glassy Fe11C83H6 (at.%, ρ = 2.901 g/cm³)
functional: ML-r2SCAN+rVV10
remark: a learned potential made the glass
elastic modulus (E): 530 GPa

hexagonal Ni2Si (P-62m)
functional: ML-r²SCAN
room-temperature resistivity: 14.5 μΩ·cm

half-Heusler HoAuSn(110)/cubic barium selenide (110) junction
functional: ML-r2SCAN+rVV10
remark: this method failed a lab check
W_sep: 1.15 J/m²

monoclinic KCrGeSe3 (P2_1/m)
functional: ML-HSE06
predicted band gap E_g: 1.27 eV

Na2Pt3Se4 (P321)
functional: ML-r²SCAN
predicted band gap E_g: 1.07 eV

interface between ruthenium aluminide and gallium nitride (10-10)
functional: ML-r²SCAN
interfacial energy γ: 1.93 J/m²

hexagonal TaW2C3 (P-62m)
functional: ML-r²SCAN
K_0: 364 GPa

orthorhombic DyFe5Al7 (Imm2)
functional: ML-r²SCAN
formation energy per atom: -0.35 eV/atom